ML estimates for real and hypothetical materials (not first-principles results).

WIn₆O₁₂ (R3̄, #148), Cl substituting for O, defect formation energy minimized over growth conditions by ML-r²SCAN with HSE06 band edges (remark: further charges may be stable) => formation energy with Fermi level in mid gap 0.70 eV
pyrochlore indium digermanate, Cu interstitial by an ML model of the study of a defect (r²SCAN, against HSE06's band edges) (remark: further charges may be stable) => defect's formation energy in mid-gap, under the growth that favours it 1.57 eV
C₆H₁₆CaN₁₄O₁₀ (P1̄, #2), Co interstitial, defect formation energy minimized over growth conditions by ML-r²SCAN with HSE06 band edges (remark: further charges may be stable) => formation energy with Fermi level in mid gap 2.46 eV
Zr₃CO₈ (I4̄2m, #121), Br substituting for O, defect formation energy minimized over growth conditions by ML-r²SCAN with HSE06 band edges (remark: further charges may be stable) => formation energy with Fermi level in mid gap 2.69 eV